Machine-learning estimates for real and hypothetical materials (not simulated directly)

ML-DFT-r2SCAN run on amorphous HfSiO4/TlCa interface (remark: a learned potential made the glass; this method failed a lab check) finished: WF_eff = 3.68 eV
ML-DFT-r2SCAN run on amorphous HfO2/FePt interface, interfacial oxygen 7 nm⁻² (remark: a learned potential made the glass; this method failed a lab check) finished: WF_eff = 5.69 eV
ML-DFT-r2SCAN run on Sb3Ir on amorphous HfO2 (remark: a learned potential made the glass; this method failed a lab check) finished: WF_eff = 4.76 eV
ML-DFT-r2SCAN run on amorphous HfO2/Ta3Pt interface (remark: a learned potential made the glass; this method failed a lab check) finished: WF_eff = 3.80 eV
ML-DFT-r2SCAN run on amorphous HfO2/CaSn interface, interfacial oxygen 4.5 nm⁻² (remark: a learned potential made the glass; this method failed a lab check) finished: WF_eff = 3.67 eV
ML-DFT-r2SCAN run on amorphous HfSiO4/crystalline Ag3Zr interface (remark: a learned potential made the glass; this method failed a lab check) finished: WF_eff = 4.07 eV
ML-DFT-r2SCAN run on amorphous HfO2/crystalline HfZn interface (remark: a learned potential made the glass; this method failed a lab check) finished: WF_eff = 3.60 eV
ML-DFT-r2SCAN run on InTa on amorphous Al2O3 (remark: a learned potential made the glass; this method failed a lab check) finished: WF_eff = 4.15 eV